# Neural-network predictions

When Pt5Ni3Co4Be5 [P3m1, #156] is calculated with ML-DFT-r2SCAN, the volume per atom is 11.3 Å³/atom.

We ran ML-DFT-r2SCAN on LaCo4Ru [Cmmm] and found that its volume per atom is 15.3 Å³/atom.

When GaRaH5 [P21, #4] is calculated with ML-DFT-r2SCAN, the volume per atom is 15.1 Å³/atom.

We ran ML-r2SCAN+U on Fe2NbDy4SbO14 [Ima2, #46] and found that its volume per atom is 12.3 Å³/atom.

When Ga8Ni3Y3 [Immm, #71] is calculated with ML-DFT-r2SCAN, the volume per atom is 16.9 Å³/atom.

When Tl9K5Cs2Br16 [R3, #146] is calculated with ML-r2SCAN+rVV10, the volume per atom is 37.1 Å³/atom.

When VCd7Hg8Se8S8 [P-3m1, #164] is calculated with ML-r2SCAN+rVV10, the volume per atom is 26.0 Å³/atom.

We ran ML-DFT-r2SCAN on Sn2Zn20Mg3La10Ge15 [Cm, #8] and found that its volume per atom is 20.8 Å³/atom.